Learned estimates of DFT results for possibly hypothetical materials (not simulated directly).

P2Se7Zn2 (space group #5) by ML-r²SCAN shifted to the HSE06 gap → static electronic birefringence 0.144
RbNaCd3O4 (space group Cm) by ML-r²SCAN+U shifted to the HSE06 gap → static electronic birefringence 0.071